compound & space group & case & functional & ionization energy [eV] \\
\hline
monoclinic InAl$_{2}$As$_{3}$ & Cc & (010)-oriented surface & ML-r2SCAN+rVV10 & 5.5 \\
K3BrI2 & P-3m1 & (10-12) surface & ML-r2SCAN+rVV10 & 5.9 \\
cubic Zr$_{2}$TiO$_{6}$ & Pm-3n & (110)-oriented surface & ML-r2SCAN+rVV10 & 7.1 \\
monoclinic CdP$_{2}$O$_{6}$ & C2/c & (100)-oriented surface & ML-DFT-r2SCAN & 7.8 \\
orthorhombic C$_{6}$H$_{9}$NO$_{3}$ & Pca2$_{1}$ & (100)-oriented surface & ML-r2SCAN+rVV10 & 5.8 \\
monoclinic ZrV$_{2}$O$_{4}$ & C2/m & (31-1)-oriented surface & ML-r2SCAN+rVV10 & 2.6 \\
orthorhombic Fr$_{2}$MnTe$_{2}$ & Ibam & (210)-oriented surface & ML-r2SCAN+rVV10 & 3.3 \\
tetragonal Ca$_{3}$CdS$_{4}$ & I4/mmm & (100)-oriented surface & ML-r2SCAN+rVV10 & 4.9 \\